Surrogate-model predictions for possibly hypothetical materials.

We ran ML-hybrid DFT (HSE06) on orthorhombic Tl3TeO4(OH)2 (space group Pccn) and found that its predicted least direct gap is 2.8 eV.